Machine-learning estimates, not calculations

Q: What does surrogate HSE06 give for the (Mn(i)–Re(Zn)) defect complex in ZnSe?
A: The binding energy (positive if they attract) (Re_Zn(+1) + Mn_i(+2) → Re_Zn–Mn_i(+3)) is -0.38 eV.

Task: estimate the estimated HSE06 result for the (K(Cu)–As(O)) defect complex in cuprite Cu2O (remark: shallow levels aren't counted).
Answer: transition level above valence band (0/-1) 1.02 eV

Q: What does ML-predicted HSE06 give for the (W(Zr)–As(O)) defect complex in monoclinic ZrO2?
A: The binding energy (positive if they attract) (As_O(+2) + W_Zr(+2) → As_O–W_Zr(+4)) is -0.14 eV.

Task: estimate the ML-estimated HSE06 result for the (P(O)–Ca(Ga)) defect complex in monoclinic Ga2O3 (remark: shallow levels aren't counted).
Answer: transition level above valence band (+4/+2) 1.81 eV